# Neural-network predictions for possibly hypothetical materials

At the ML-DFT (r2SCAN) level, non-crystalline Fe89P11 (remark: a learned potential made the glass) shows a CN_avg of 12.5.